body-centered cubic Li(100)/tetragonal Sr$_4$P$_2$O(001) stack by ML-r²SCAN+rVV10 with HSE06 band edges (remark: this method failed a lab check) → n-type barrier height -0.04 eV